Estimates, from a fitted model

Columns: ML-estimated band-gap energy [electron volts]; ML-estimated thermal expansion coefficient [10⁻⁶/K]; ML-estimated shear modulus μ [GPa]
Bi0.75Sb1.25Te0.1Se2.9 is 0.77, 16.9, 16.4
RuBr10N6 is 1.8, 30.3, 5.1
CeIn3Se6 is 1.1, 13.4, 20.8
Mg5B3HO9 is 6.6, 10.7, 69
DyIn3Se6 is 1.1, 13.0, 21.1
MgAs is 1.1, 13.4, 31.1
Cu1.74Li0.06S is 1.9, 17.1, 26.3
MoW2Ca3O10 is 1.0, 9.5, 67
KIn0.7Al0.3S2 is 3.3, 20.4, 11.9
Ca0.2OZn0.8 is 3.5, 6.4, 37.4
CsZn0.13W1.87O6 (space group Fd-3m, #227) is 3.3, 10.7, 44.1
Re3Se3.92Te0.08Cl is 1.5, 16.7, 17.0
Mn3Zn2O8 is 1.7, 7.8, 64
TmMnTlO5 is 1.7, 8.4, 67
BaCs2SiO4 (space group P63cm) is 5.3, 19.3, 18.2
Gd0.8Sm0.2AlO3 is 6.9, 8.2, 121
AgGaMn2S4 is 2.9, 5.5, 19.1
K2Zn0.2Mg0.8Cl4 is 7.0, 32.4, 11.5
NaVSn3Se8 is 1.0, 14.9, 14.2
Mg0.4Cd0.6S is 3.3, 4.4, 17.9
SbS is 1.3, 20.2, 15.5
Cu0.78In0.34Ga0.66Se2 is 1.4, 9.7, 25.1
Er(TlS2)3 is 1.5, 16.7, 15.1
AgCr0.05Rh0.95O2 is 1.7, 5.6, 40.4
SrBr2O6 is 5.3, 33.6, 16.2
As2SnO6 is 4.1, 13.5, 27.1
SiS0.86Se1.14 is 2.4, 15.2, 7.8
ScAsTe2O8 is 4.3, 11.5, 32.2
Ge0.2Ca0.8Te (space group Fm-3m, #225) is 1.8, 17.6, 25.2
TiLi2SeO6 is 3.6, 16.1, 59
Sr2.97Ba0.03CuRhO6 (space group C2/c, #15) is 0.67, 12.5, 50
Mg2PbO4 is 2.8, 8.7, 65